Estimated by a model fitted to DFT

Crystal & Case & Functional & Remark & Charge-state transition level (2+/+) referenced to the VBM [eV] \\
\hline
monoclinic hafnia & P at the Hf position paired with Sc at the Hf position (P_Hf–Sc_Hf) & ML-HSE06 & shallow levels aren't counted & 0.31 \\